| Formula | Space group | Theory | Hole mass (in the ab plane) [m_e] |
|---|---|---|---|
| C4 Ca1 Ni3 O12 | R32 | ML-r2SCAN+U | 2.57 |
| ordered Mg<sub>0.2</sub>Zn<sub>0.8</sub>Se | I4/m | ML-r2SCAN | 0.78 |
| Ca(AsF6)2 | P-4m2 | ML-r2SCAN+rVV10 | 10.5 |
| Bi2 Br1 O4 Y1 | P4/mmm | ML-r2SCAN | 0.96 |
| Li3Tl(NO3)4 | R32 | ML-r2SCAN | 8.0 |
| Ba3 O9 W2 | R-3c | ML-r2SCAN | 3.3 |
| Cl8 In6 Pb1 | R-3 | ML-r2SCAN+rVV10 | 2.71 |
| O9 Sr3 Te1 Ti2 | P-3m1 | ML-r2SCAN | 0.69 |